According to ML-DFT (r2SCAN), Pt8Ge in I4/mmm has a best-axis ρλ of 6.9 ×10⁻¹⁶ Ω m².
According to ML-r²SCAN+rVV10, K2ZnPu2Se6 in P1 has an estimated SOC-corrected band gap of 0.26 eV.